Machine-learning estimates, not calculations

ML-predicted HSE06 run on quartz-type GeO2, complex of Ag replacing a Ge atom and Sr in place of one Ge atom (remark: shallow levels aren't counted) finished: ε(+1/0) above the valence band maximum = 1.43 eV
surrogate HSE06 run on diamond, Si on C's site next to Sn on C's site (remark: shallow levels aren't counted) finished: +2/+1 charge-state transition energy above the VBM = 0.2 eV
ML-HSE06 run on sapphire (Al2O3), Li_i-N_i complex finished: binding energy for all-neutral constituents = 5.41 eV
ML-HSE06 run on diamond-cubic Ge, Sb_Ge substitutional defect paired with K at an interstitial site at nearest-neighbour distance (remark: shallow levels aren't counted) finished: transition level above valence band (+2/0) = 0.66 eV
ML-predicted r2SCAN run on anatase TiO2, Se substituting O and migrating via a O vacancy, q = +2 finished: long-range migration barrier = 2.16 eV
ML-estimated HSE06 run on MgO (Fm-3m), Fe_int^+1, rock-salt finished: migration barrier = 0.24 eV
ML-estimated HSE06 run on cubic CdTe, first-neighbour pair formed by one Na atom in an interstitial position and O at an interstitial site finished: equilibrium binding energy at the valence band's top = 0.18 eV
ML-estimated HSE06 run on zinc-blende InP, Be-on-In substitution and a single Cl atom replacing P side by side (remark: shallow levels aren't counted) finished: ε(0/-1) above the valence band maximum = 1.35 eV